Estimates, from a fitted model

# ML-estimated volume per atom V₀ [Å³ per atom]
KCdTe3N3O3 = 20.7
SrBi2V2Se9 = 26.0
CsHf2P3O12 = 14.63
Ba2CrTaO6 = 13.33
RbInBr4 [R3c] = 37.1
O3Rh [Pm-3n, No. 223] = 10.74
K2SSe2O = 26.7
Er3Co2Si4 = 17.03
Rb2Al5Zn4BiS14 = 23.3